Estimated by a model fitted to DFT

| crystal | symmetry | system | functional | migration barrier [eV] |
|---|---|---|---|---|
| SiC | P63mc | Fe hopping via vacancies, 4H, on Si's site, paired with a vacancy of Si, charge +3 | ML-predicted r2SCAN | 4.93 |